Properties predicted by machine learning:

With ML-r2SCAN+U and HSE06, we obtain for FeSnMoF11 (P21/m) a static dielectric constant of 8.5. Calculations on Co2 O4 Sr1 (Fd3̄m) with ML-r²SCAN yield a static dielectric constant of 11.3.